Machine-learning estimates, not calculations

At the surrogate r2SCAN+rVV10 level, cubic CaS (100) grown on monoclinic ZnAs2 (100) shows a W_sep of 0.39 J/m^2.
At the surrogate r2SCAN+rVV10 level, orthorhombic Y3Ge5 (001) grown on hexagonal Tc (10-10) shows a W_sep of 3.59 J/m^2.
According to surrogate r2SCAN+rVV10, Pm-3m NbIr3(110) on Fm-3m Li2Te(111) (remark: this method failed a lab check: work of separation) has a W_sep of 2.07 J/m^2.
At the surrogate r2SCAN+rVV10 level, Be(0001) on ZnTiO3(0001) (ilmenite structure) (remark: this method failed a lab check: a work of adhesion's change between two substrates) shows a W_sep of 1.06 J/m^2.
According to surrogate r2SCAN+rVV10, tetragonal Cu2ZnGeSe4 (101) grown on trigonal CaMg2N2 (10-11) has a W_sep of 0.77 J/m^2.
According to surrogate r2SCAN+rVV10, orthorhombic PtGe2 (110) grown on tetragonal Cu2ZnSiTe4 (001) (remark: this method failed a lab check: work of separation) has a W_sep of 0.83 J/m^2.
According to surrogate r2SCAN+rVV10, FeB-type ZrGe (010) grown on tetragonal NbPd3 (112) has a W_sep of 3.31 J/m^2.
At the surrogate r2SCAN+rVV10 level, tetragonal TiAlN2 (110) [rock salt (100)] grown on orthorhombic CuSbS2 (001) (remark: this method failed a lab check: work of separation) shows a W_sep of 1.09 J/m^2.
At the surrogate r2SCAN+rVV10 level, pyrite-type CuS2 (100) grown on defect chalcopyrite ZnIn2Se4 (001) (remark: this method failed a lab check: work of separation) shows a W_sep of 0.57 J/m^2.
At the surrogate r2SCAN+rVV10 level, the Cd (0001)/AlN (10−10) interface (remark: this method failed its lab check) shows a W_sep of 1.2 J/m^2.
At the surrogate r2SCAN+rVV10 level, P3121 BaZnO2(10-10) on P-3m1 MgBe2N2(10-11) shows a W_sep of 1.21 J/m^2.
At the surrogate r2SCAN+rVV10 level, cubic LaPb3 (100) grown on rhombohedral MgCN2 (01-12) (remark: this method failed a lab check: work of separation) shows a W_sep of 0.83 J/m^2.
At the surrogate r2SCAN+rVV10 level, tetragonal SnO2 (100) grown on tetragonal CuAlS2 (101) shows a W_sep of 1.35 J/m^2.
According to surrogate r2SCAN+rVV10, tetragonal TiSb2 (112) grown on zircon-type TaBO4 (100) (remark: this method failed a lab check: work of separation) has a W_sep of 1.51 J/m^2.
At the surrogate r2SCAN+rVV10 level, hexagonal Cd (10-10) grown on hexagonal Hf (10-10) shows a W_sep of 2.67 J/m^2.
At the surrogate r2SCAN+rVV10 level, wurtzite-derived Mg2PN3 (100) grown on palmierite-type Ba3P2O8 (0001) shows a W_sep of 0.75 J/m^2.